Surrogate-model predictions

When tetragonal CrO$_{2}$(110)/TiO$_{2}$(100) [P4$_{2}$/mnm] is calculated with ML-estimated r2SCAN+rVV10 (remark: this method failed a lab check: work of separation), the work of separation is 0.66 J/m².
When β-ThCl$_{4}$(100)/rhombohedral Bi$_{2}$Te$_{3}$(0001) is calculated with ML-estimated r2SCAN+rVV10, the work of separation is 0.16 J/m².
When Al(001) on CaMoO4(112) (scheelite structure) is calculated with ML-estimated r2SCAN+rVV10 (remark: this method failed a lab check: a work of adhesion's change between two substrates), the work of separation is 0.67 J/m².
We ran ML-estimated r2SCAN+rVV10 on tetragonal TaTe$_{4}$(100)/TiSi$_{2}$(111) [Fddd] and found that its work of separation is 0.6 J/m².
We ran ML-estimated r2SCAN+rVV10 on cubic SiC$_{2}$N$_{4}$(110)/chalcopyrite AgAlTe$_{2}$(101) and found that its work of separation is 0.54 J/m².
We ran ML-estimated r2SCAN+rVV10 on tetragonal PbTiO$_{3}$(100)/cubic ZrOS(100) and found that its work of separation is 2.26 J/m².
We ran ML-estimated r2SCAN+rVV10 on cubic TiN(100)/orthorhombic CaTiO$_{3}$(001) (remark: this method failed a lab check: work of separation) and found that its work of separation is 1.54 J/m².
We ran ML-estimated r2SCAN+rVV10 on Os(0001) bonded to BaO-terminated BaTiO$_{3}$(001) (remark: this method failed a lab check: a work of adhesion's change between two substrates) and found that its work of separation is 0.88 J/m².
When cubic TmMg(110)/hexagonal PdTe(0001) is calculated with ML-estimated r2SCAN+rVV10, the work of separation is 3.12 J/m².
When P-4m2 InGaAs2(100) [zincblende (110)] on Fddd Sc2Te3(001) is calculated with ML-estimated r2SCAN+rVV10, the work of separation is 0.98 J/m².
We ran ML-estimated r2SCAN+rVV10 on Rh(111) bonded to TiAl-terminated Ti$_{3}$AlN(111) (remark: this method has passed no lab check, and failed one on pairs that react) and found that its work of separation is 5.98 J/m².
When Rh(111) bonded to PbF$_{2}$(111) is calculated with ML-estimated r2SCAN+rVV10 (remark: this method failed a lab check: a work of adhesion's change between two substrates), the work of separation is 0.92 J/m².
When Pnma GeS(001) on P-3m1 SrMg2As2(10-11) is calculated with ML-estimated r2SCAN+rVV10, the work of separation is 0.39 J/m².
We ran ML-estimated r2SCAN+rVV10 on tetragonal TaP(001)/tetragonal Sn(101) and found that its work of separation is 3.47 J/m².
When rock-salt HoAs(100)/cubic AuZn(110) is calculated with ML-estimated r2SCAN+rVV10, the work of separation is 1.44 J/m².
When tetragonal Ta$_{4}$N$_{5}$(100)/body-centered tetragonal In(101) is calculated with ML-estimated r2SCAN+rVV10, the work of separation is 1.62 J/m².
We ran ML-estimated r2SCAN+rVV10 on delafossite PtCoO$_{2}$(01$\bar{1}$2)/cubic AcH$_{2}$(110) and found that its work of separation is 2.23 J/m².
We ran ML-estimated r2SCAN+rVV10 on tetragonal HfH$_{2}$(101)/α-MoB(001) and found that its work of separation is 3.46 J/m².
We ran ML-estimated r2SCAN+rVV10 on cubic HoTe(100)/cubic AlP(100) (remark: this method failed a lab check: work of separation) and found that its work of separation is 1.22 J/m².
We ran ML-estimated r2SCAN+rVV10 on Pm-3n Nb3Sn(110) on Fm-3m InTe(100) and found that its work of separation is 2.59 J/m².
We ran ML-estimated r2SCAN+rVV10 on hexagonal Hf(0001)/cubic Ni$_{3}$Ge(111) and found that its work of separation is 4.55 J/m².
We ran ML-estimated r2SCAN+rVV10 on hexagonal TaS$_{2}$(0001)/cubic SrTl(110) and found that its work of separation is 1.63 J/m².
When trigonal TiTe$_{2}$(0001)/TiO$_{2}$(100) [P4$_{2}$/mnm] is calculated with ML-estimated r2SCAN+rVV10 (remark: this method failed a lab check: work of separation), the work of separation is 0.22 J/m².
We ran ML-estimated r2SCAN+rVV10 on hexagonal Zr$_{5}$Si$_{3}$(10$\bar{1}$0)/β′-TaRu(111) and found that its work of separation is 4.42 J/m².